compound  space group  theory  remark  result
amorphous Mg64Se36 oxide  -  ML-r2SCAN meta-GGA  a learned potential made the glass  formation energy -2.37 eV/atom
Mg5La3Mn3Ti5O24  P1  ML-r2SCAN+U  -  mean electron effective mass 4.7 m_e
Sr3MgVO6  P-1  ML-HSE06 hybrid DFT  -  electronic permittivity 3.87
orthorhombic CoGe2 (110) deposited on rhombohedral BaGeF6 (11-20), fit 3  -  ML-r2SCAN+rVV10 with HSE06 band edges  this method failed a lab check  electron barrier 2.17 eV
Sc (0001) bonded to Al-terminated Ti2AlC (0001)  -  ML-r2SCAN+rVV10  this method failed a lab check  work of separation 2.98 J/m²
RhTe2/1L InSe contact  -  ML-r2SCAN+rVV10  -  unrelaxed work of separation 0.29 J/m²
Y2Zn6GaCu4Te2  Cmc21  ML-r2SCAN meta-GGA  -  estimated band gap 0.00 eV
Ti0.49Ta0.36Al0.15O2.105 glass  -  ML-r2SCAN+rVV10  a learned potential made the glass  Young's modulus 108 GPa
amorphous SiO2/HfO2 with an oxide layer of 50% In and 50% Sr  -  ML-r2SCAN meta-GGA  a learned potential made the glass; this method failed a lab check; the HfO2 is largely crystalline  threshold shift -0.776 V
HfAl3 on AlN(0001)  -  ML-r2SCAN meta-GGA  -  interface energy 1.94 J/m²
TiGeF6  Cc  ML-r2SCAN meta-GGA  -  static dielectric constant 11.6
LiFeSnO4  Imma  ML-r2SCAN meta-GGA  -  mean electron effective mass 4.1 m_e